Machine-learning estimates, not calculations

Calculations on I41md TaAs(001) on P6/mmm YCu5(10-10) with ML-predicted r2SCAN+rVV10 yield a work of separation per unit area of 2.05 J m⁻².
Calculations on orthorhombic Ta5B6 (010)/cubic CdTe (110) with ML-predicted r2SCAN+rVV10 (remark: this method failed a lab check: work of separation) yield a work of separation per unit area of 1.08 J m⁻².